Surrogate-model predictions

With estimated DFT-HSE06, we obtain for a nearest-neighbor Hᵢ–Cu_Zn pair in zinc-blende ZnSe (F4̄3m) an association energy (positive = bound) for neutral defects of 2.68 eV. With ML-DFT-HSE06, we obtain for a nearest-neighbor Kᵢ–Mg_Ga pair in CuAu-I ordered InGaAs₂ (P4̄m2) (chemically ordered alloy) an association energy (positive = bound) for Mg_Ga[1-] + Kᵢ[1+] ⇌ (Mg_Ga–Kᵢ)[0] of 0.4 eV. Calculations on a nearest-neighbor Mo_In–Ag_In pair in c-In₂O₃ with ML-estimated DFT-HSE06 (remark: shallow levels aren't counted) yield a (1+/0) charge transition level below the CBM of 0.25 eV. With estimated DFT-HSE06, we obtain for diffusion of interstitial Cu in 4H-SiC (P6₃mc) (singly negative) a migration barrier of 1.45 eV. With surrogate DFT-r2SCAN, we obtain for diffusion of interstitial Ca in zinc-blende BAs (F4̄3m) (doubly positive) a migration barrier of 2.04 eV. Calculations on H migration by the interstitial mechanism in GaN (P63mc) (wurtzite, charge -1) with estimated DFT-HSE06 yield a migration barrier of 1.36 eV. With estimated DFT-HSE06, we obtain for a nearest-neighbor Te_O–Cl_O pair in A-type La₂O₃ an association energy (positive = bound) for Cl_O[1-] + Te_O[0] ⇌ (Cl_O–Te_O)[1-] of 0.78 eV. With surrogate DFT-HSE06, we obtain for a nearest-neighbor Kᵢ–Cᵢ pair in C-type Y₂O₃ (remark: shallow levels aren't counted) a (0/1-) charge transition level below the CBM of 2.16 eV.